Machine-learning estimates:

We ran ML-r2SCAN, quasi-harmonic to first order on Mn3V2Cu2Rh5Au2 (space group P3m1, trigonal) and found that its average linear CTE at 300 K (r2SCAN) is 11.2 ×10⁻⁶ K⁻¹. When YCoNiAs2 (space group P4/nmm) is calculated with ML-r2SCAN, quasi-harmonic to first order, the average linear CTE at 300 K (r2SCAN) is 12.9 ×10⁻⁶ K⁻¹. When Mn11Ge8 (space group Pnma) is calculated with ML-r2SCAN, quasi-harmonic to first order, the average linear CTE at 300 K (r2SCAN) is 15.5 ×10⁻⁶ K⁻¹. When YAu2Al5 (space group Immm) is calculated with ML-r2SCAN, quasi-harmonic to first order, the average linear CTE at 300 K (r2SCAN) is 12.3 ×10⁻⁶ K⁻¹. When ordered AlSb0.25P0.75 (space group P-43m, cubic) is calculated with ML-r2SCAN+rVV10, the mean linear CTE at 300 K is 3.8 ×10⁻⁶ K⁻¹. We ran ML-r2SCAN, quasi-harmonic to first order on LiAg2AsO4 (space group P-42c, tetragonal) and found that its average linear CTE at 300 K (r2SCAN) is 12.7 ×10⁻⁶ K⁻¹. We ran ML-r²SCAN on KAlH4P4O14 (space group P-1, triclinic) and found that its mean linear CTE at 300 K is 13.3 ×10⁻⁶ K⁻¹. When NaSrCu (space group Cmcm, orthorhombic) is calculated with ML-r2SCAN, quasi-harmonic to first order, the average linear CTE at 300 K (r2SCAN) is 29.0 ×10⁻⁶ K⁻¹.